stack with a mixed oxide of aluminum (75%) and barium (25%) between amorphous SiO2 and amorphous HfO2; ML-r²SCAN (remark: a learned potential made the glass; this method failed a lab check; the HfO2 is largely crystalline); shift in threshold voltage: -0.402 V
non-crystalline Al0.52Si0.48O0.696N0.696; ML-r2SCAN with HSE06's shift (remark: a learned potential made the glass; this method failed a lab check); predicted Tauc band gap: 4.95 eV